README: all listed values are machine-learned estimates of what the stated method would give and should not be cited as calculations or measurements. Some random noise has been added.

ML-hybrid DFT (HSE06) | diamond-cubic Ge (Fd-3m) containing the Mo_i defect attached to the vacancy-centred AsV cluster | trap binding energy (last interstitial only, all species neutral, positive if trapped) | 3.20 eV
In this work, the segregation energy (minimum dopant energy over interface sites minus its energy within the semiconductor) for an interstitial F atom located at the Ge(111)/WGe₂ boundary (remark: an idealized interface) at the ML-DFT (r2SCAN) level is -0.4 eV.
The ML-DFT (r2SCAN) data give the interfacial work of separation for Si₂N₂O(110) coated with Sc(0001), with N at a coverage of 1.30 ML at the boundary (remark: not checked against measurements) as about 1.91 J m⁻².
Evaluating the binding energy E_b (positive if bound) for neutral pair from neutral constituents for a F atom occupying an O lattice site next to the Al vacancy (F_O–V_Al) in rhombohedral LaAlO3 (R-3c) with ML-hybrid DFT (HSE06) gives 5.22 eV.
In this work, the segregation energy (dopant energy at the best interface site minus that inside the semiconductor) for the Zr_i defect at the boundary between Ge(111) and a film of Yb (remark: an idealized interface) at the ML-DFT (r2SCAN) level is -1.2 eV.
Note that the ML-DFT (r2SCAN) segregation energy (final minus initial energy as the dopant leaves the semiconductor interior for the best interface site) for one Ni atom in an interstitial position at the K/Si(001) interface (remark: an idealized interface) is about -0.63 eV.
[ML-hybrid DFT (HSE06)] The binding energy (positive if they attract) (between neutral defects) for the Br_{Si}–O_{Si} complex in zinc-blende SiGe (ordered alloy) is 1.60 eV.
For a system consisting of a single In atom replacing Mo and Zr occupying one Mo site in adjacent positions in the monolayer MoSe₂ lattice (remark: all defects neutral), the ML-hybrid DFT (HSE06) binding energy is 1.1 eV.
Evaluating the neutral-pair binding energy (positive when the pair is more stable than its separate neutral parts) for the Ag adatom and Be at a site normally held by Mo side by side in monolayer MoS₂ with ML-hybrid DFT (HSE06) gives 2.0 eV.
With the ML-DFT (r2SCAN) functional, the work of separation (relaxed, with the impurity staying on whichever surface gives the lower energy) for Au(111) on C49-structured TiSi₂(010) with S at a coverage of 0.56 ML trapped beneath the film (remark: not checked against measurements) works out to 0.0 J m⁻².
The ML-hybrid DFT (HSE06) data give the binding energy (positive if they attract) (between neutral defects) for the Al_Hf–Ag_Zr center in monoclinic ordered Hf0.5Zr0.5O2 (Pc, an ordered alloy) as 0.6 eV.
[ML-hybrid DFT (HSE06)] The incremental binding energy (separate cluster and interstitial minus the combined complex, all neutral) for the complex formed when a single Au interstitial joins a complex of one vacancy and four N on adjoining lattice sites in diamond cubic silicon is 1.49 eV.
With ML-DFT (r2SCAN), the interfacial dopant segregation energy for an extra Al atom between lattice sites at the interface of Si(001) with an overlayer of ZrGe₂ (remark: an idealized interface) is -1.8 eV.
With ML-DFT (r2SCAN), the best-site segregation energy for an interstitial H atom placed at the Al₀.₈Y₀.₂O₁.₅-on-Ge(001) interface (remark: an idealized interface; a learned potential made the glass) is -1.6 eV.
For the association energy for neutral defects (isolated defects minus complex) for a strontium-on-germanium substitution neighboring interstitial iron in zincblende GeSi (F-43m, cubic, ordered alloy), the ML-hybrid DFT (HSE06) value is 2.6 eV.
